Surrogate-model predictions

Formula	Functional	Remark	Work of separation [J/m²]
Ta₂N(0001) (P3̄1m) on ScB₂(0001) (P6/mmm)	surrogate r2SCAN+rVV10	-	9.29
I4/m Ti5Se4(100) on Pnma SrY2O4(001)	surrogate r2SCAN+rVV10	this method failed a lab check: work of separation	1.29
TaRu(110) (P4/mmm) on ErMg(111) (Pm3̄m)	surrogate r2SCAN+rVV10	-	3.27
Cr₂AlC(0001) (P6₃/mmc) on Mg₂GeO₄(111) (Fd3̄m)	surrogate r2SCAN+rVV10	this method failed a lab check: work of separation	3.38
Fe₃O₄(100) (Fd3̄m) on ScNi₂(111) (Fd3̄m)	surrogate r2SCAN+rVV10	-	2.85
Nb₃S₄(112̄0) (P6₃/m) on Cu(111) (Fm3̄m)	surrogate r2SCAN+rVV10	-	1.31
Au(110) (Fm3̄m) on AlTi₄N₃(0001) (P6₃/mmc)	surrogate r2SCAN+rVV10	-	4.21
Co₂B(101) (I4/mcm) on SrTe(100) (Fm3̄m)	surrogate r2SCAN+rVV10	this method failed a lab check: work of separation	1.13